Values estimated by a neural network for real and hypothetical materials

compound & symmetry & method & CBM effective mass [m_0] \\
\hline
Li3VF6 & C2/c & ML-r2SCAN+U & 41 \\
TlRbS2 & #62 & ML-r2SCAN+rVV10 & 0.39 \\
MnGaSbO6 & #60 & ML-r2SCAN+U & 1.61 \\
Ca2As2O7 (calcium pyroarsenate) & #12 & ML-r2SCAN & 0.52 \\
AgScTe2 & #62 & ML-r2SCAN+rVV10 & 0.87 \\
C13H6F5N & #2 & ML-r2SCAN+rVV10 & 5.4 \\
Te14H16N2OS & P21 & ML-r2SCAN+rVV10 & 0.70 \\
Ca2ZnSi2Se7 & #113 & ML-r2SCAN & 0.49 \\